| crystal | space group | case | theory | remark | result |
|---|---|---|---|---|---|
| C2 S1 Ti4 Zn1 | No. 187 | (112̄0)-oriented surface | ML-r2SCAN+rVV10 | - | surface energy 2.19 J/m2 |
| LuIn$_{2}$As$_{3}$Se$_{3}$O$_{6}$ | P1, #1 | In-site Sm, in the growth that favours it most | ML-r2SCAN+rVV10 with HSE06 band edges | further charges may be stable | formation energy with Fermi level in mid gap 1.07 eV |
| Li1 Lu3 S7 Si1 | No. 173 | point defect V_S, at the defect's most favorable μ limit | ML-r2SCAN with HSE06 band edges | further charges may be stable | formation energy with Fermi level in mid gap 1.47 eV |
| Be12 Hg5 Pb1 S12 Se6 | No. 8 | (201)-oriented surface | ML-r2SCAN+rVV10 | - | surface energy 0.56 J/m2 |
| LaInBiSb | P21/m | (110) surface | ML-r2SCAN+rVV10 | - | work function 3.85 eV |
| Pnma PbCl₂(100)/I4̄2d AgGaTe₂(110) heterointerface | - | - | ML-r2SCAN+rVV10 with HSE06 band edges | - | valence offset (film less substrate) -2.68 eV |
| Cl3 Ge1 Na1 | No. 161 | (112̄0)-oriented surface | ML-r2SCAN+rVV10 | - | surface energy 0.20 J/m2 |
| Na5RuO6 | C2/m | - | ML-r²SCAN | - | estimated band gap 0.04 eV |
| Ba3 Zn4 | No. 63 | zinc interstitial migration, path: the easiest | ML-r2SCAN on a learned potential's paths | - | migration barrier 0.33 eV |
| Hf1 Mg1 N2 | No. 166 | point defect O_N | ML-r2SCAN with HSE06 band edges | further charges may be stable | transition level above valence band (+1/0) 2.18 eV |
| Al6 Ce2 Co4 P10 Yb3 | No. 65 | - | ML-PBEsol + spin-orbit coupling | - | resistivity at 300 K 68 μΩ cm |
| amorphous Hf79Zr12Si9 oxide | - | - | ML-r2SCAN with HSE06's shift | a learned potential made the glass; this method failed a lab check | estimated Tauc gap 5.44 eV |
| As1 S6 Sc5 | No. 78 | arsenic interstitial migration, ion charge: 1, path: the easiest | ML-r2SCAN on a learned potential's paths | - | migration barrier 0.65 eV |
| C₁₀H₁₈Cu₃N₄O₁₆V₄ | No. 2 | - | ML-r2SCAN+rVV10 | - | shear modulus 16.3 GPa |
| amorphous Si73Ca27 oxynitride with 5% N | - | - | ML-r2SCAN+rVV10 | a learned potential made the glass | density 2.58 g/cm³ |
| Ag1 Al1 Ge1 Se4 | No. 23 | - | ML-r2SCAN+rVV10 | - | shear modulus 15.7 GPa |